Output of a DFT surrogate

crystal & symmetry & theory & K$_0$ [GPa] \\
\hline
Bi2Ru2O7 & P1 & ML-DFT-r2SCAN & 123 \\
Sr$_2$Cd$_3$Al$_2$ & C2/m & ML-DFT-r2SCAN & 41.7 \\